Output of a DFT surrogate for known or invented materials:

## Au6Ca2Fe3 (space group P-62m, no. 189)
ML-r²SCAN results
ε2 at 3 eV excluding the intraband (Drude) term: 9.6

## RuY6Bi2 (space group P-62m)
ML-r²SCAN+rVV10 results
ε2 at 3 eV excluding the intraband (Drude) term: 12.8